monolayer SnSe on NbSe2 was studied in ML-r²SCAN+rVV10, where its unrelaxed work of separation W_sep equals 0.44 J/m2.

Within ML-r²SCAN+rVV10, 1L-PdS2 supported on CoSi2(111) is found to have an unrelaxed work of separation W_sep of 1.14 J/m2.

monolayer α-In2Se3 (tetrahedral In down) on WSi2(110) was studied in ML-r²SCAN+rVV10, where its unrelaxed work of separation W_sep equals 1.67 J/m2.

Within ML-r²SCAN+rVV10, 1L-α-In2Se3 (octahedral In down) supported on NbC(100) is found to have an unrelaxed work of separation W_sep of 0.87 J/m2.

monolayer WSSe (Se side down) on Rh(111) was studied in ML-r²SCAN+rVV10, where its unrelaxed work of separation W_sep equals 1.23 J/m2.

monolayer arsenene on Ir(110) was studied in ML-r²SCAN+rVV10, where its unrelaxed work of separation W_sep equals 3.41 J/m2.

1L-Bi2Te3 supported on Ir(100) was studied in ML-r²SCAN+rVV10, where its unrelaxed work of separation W_sep equals 2.86 J/m2.

1L-GaTe supported on NbN(100) was studied in ML-r²SCAN+rVV10, where its unrelaxed work of separation W_sep equals 0.86 J/m2.

1L-PbI2 supported on NbS2 was studied in ML-r²SCAN+rVV10, where its unrelaxed work of separation W_sep equals 0.20 J/m2.

1L-ZrSe3 supported on NbS2 was studied in ML-r²SCAN+rVV10, where its unrelaxed work of separation W_sep equals 0.33 J/m2.

monolayer SnO on Pd(111) was studied in ML-r²SCAN+rVV10, where its unrelaxed work of separation W_sep equals 2.35 J/m2.

Within ML-r²SCAN+rVV10, monolayer GaSe on AuIn2(111) is found to have an unrelaxed work of separation W_sep of 0.30 J/m2.

monolayer MoSi2N4 on Ir(111) was studied in ML-r²SCAN+rVV10, where its unrelaxed work of separation W_sep equals 0.50 J/m2.

Within ML-r²SCAN+rVV10, 1L-α-In2Se3 (tetrahedral In down) supported on W(110) is found to have an unrelaxed work of separation W_sep of 5.14 J/m2.

Within ML-r²SCAN+rVV10, monolayer GaSe on RhTe2 is found to have an unrelaxed work of separation W_sep of 0.26 J/m2.

1L-BiOCl supported on Cd(10-10) was studied in ML-r²SCAN+rVV10, where its unrelaxed work of separation W_sep equals 0.27 J/m2.

Within ML-r²SCAN+rVV10, 1L-BiOI supported on Hf(10-10) is found to have an unrelaxed work of separation W_sep of 1.11 J/m2.

1L-PdSe2 supported on Mg(0001) was studied in ML-r²SCAN+rVV10, where its unrelaxed work of separation W_sep equals 3.45 J/m2.

1L-ZrSe2 supported on Y(0001) was studied in ML-r²SCAN+rVV10, where its unrelaxed work of separation W_sep equals 2.37 J/m2.

1L-PbI2 supported on graphite was studied in ML-r²SCAN+rVV10, where its unrelaxed work of separation W_sep equals 0.21 J/m2.

1L-GaSe supported on NbS2 was studied in ML-r²SCAN+rVV10, where its unrelaxed work of separation W_sep equals 0.27 J/m2.

monolayer phosphorene on CoSi2(111) was studied in ML-r²SCAN+rVV10, where its unrelaxed work of separation W_sep equals 1.28 J/m2.

Within ML-r²SCAN+rVV10, 1L-antimonene supported on Pd(111) is found to have an unrelaxed work of separation W_sep of 2.09 J/m2.

monolayer arsenene on Ca2N was studied in ML-r²SCAN+rVV10, where its unrelaxed work of separation W_sep equals 1.72 J/m2.

1L-PtTe2 supported on Nb(110) was studied in ML-r²SCAN+rVV10, where its unrelaxed work of separation W_sep equals 2.02 J/m2.

Within ML-r²SCAN+rVV10, monolayer MoSSe (S side down) on Ti2CCl2 is found to have an unrelaxed work of separation W_sep of 0.30 J/m2.

1L-Bi2Te3 supported on TaN(100) was studied in ML-r²SCAN+rVV10, where its unrelaxed work of separation W_sep equals 1.54 J/m2.

1L-WSSe (S side down) supported on Mo(110) was studied in ML-r²SCAN+rVV10, where its unrelaxed work of separation W_sep equals 1.61 J/m2.

1L-HfS2 supported on Ni(111) was studied in ML-r²SCAN+rVV10, where its unrelaxed work of separation W_sep equals 1.34 J/m2.

Within ML-r²SCAN+rVV10, 1L-GaSe supported on PdBi2 is found to have an unrelaxed work of separation W_sep of 0.27 J/m2.

Within ML-r²SCAN+rVV10, 1L-Bi2Te3 supported on TiS2 is found to have an unrelaxed work of separation W_sep of 0.26 J/m2.

Within ML-r²SCAN+rVV10, 1L-HfSe2 supported on Mg(0001) is found to have an unrelaxed work of separation W_sep of 0.55 J/m2.